Machine-learning estimates, not calculations

At the surrogate HSE06 hybrid DFT level, the complex formed by a Lu-for-Hf substitution and a N-for-O substitution in polar orthorhombic HfO2 (No. 29) shows a binding energy (positive if they attract) (Lu_Hf(-1) + N_O(+2) → Lu_Hf–N_O(+1)) of 0.5 eV.